# Neural-network predictions for known or invented materials

At the ML-r2SCAN meta-GGA level, MgZr2TcRuPtRh2 (P-1) shows a lightness (L*) of 78.2.

At the ML-r2SCAN+U+rVV10 shifted to the HSE06 gap level, NiIrCl5 (Cmcm) shows a direct-transition absorption onset at α = 1 × 10⁴ cm⁻¹ of 2.80 eV.